Estimates, from a fitted model

# ML-estimated formation enthalpy per atom [eV/atom]; ML-estimated total thermal conductivity [W/(m K)]; ML-estimated average volume per atom [Å³]; ML-estimated Debye temperature [kelvins]
Sr2InP3O7 -2.6 1.8 15.05 341
NbCo -0.18 16 14.12 382
RbLuMo3Se8 -1.0 1.6 24.8 190
BaCdSm0.5 -0.29 10 37.7 147
Na6Fe3SF13 -2.7 1.5 13.18 367
FeCo2C 0.01 28 9.76 423
PdCl5 -0.36 2.7 25.4 156
YCo -0.17 14 20.0 292
Pt2CuGe -0.36 17 14.04 236
AlSi2 0.03 55 17.44 511
OSi (I4_1/a) -2.1 11 15.55 490
Rb2HgCl4 -1.6 0.62 32.6 114
In4Br9Cl3 -1.2 0.9 30.0 138
Ca3SiH6I6O23 -1.3 1.0 13.11 293
Sm2Ir17 -0.21 29 15.71 318
Tb2W3O12 -2.8 2.3 14.29 301
H2Se -0.06 4.2 17.22 166
SnPt2 -0.45 38 17.88 222
PbMoF6 -2.6 1.3 15.50 202
Nd2O5 (Cmcm) -2.8 2.2 13.60 382
Na3Zn2SbO6 -1.9 2.7 11.17 477
CoAg 0.25 50 14.32 279
K3ScCl6 (P2_1/c) -2.4 1.4 28.8 228
Sc4Mn5Te6S8 -1.2 2.2 22.6 241
Ti2YNi -0.24 5.2 18.75 294
Tb3Sn2S8Br -1.5 0.9 22.9 250
Ta3I8 (R-3m) -0.53 1.1 33.5 120
Ce2Zn3N4 -1.0 4.6 13.51 412
Cr3AsSBr12 -0.75 0.73 29.1 147
KMo2Ag3O8 -1.5 0.8 14.97 211
NiH2 0.01 40 5.85 589
CaAs2H12CCl2O11 -1.3 1.0 11.22 312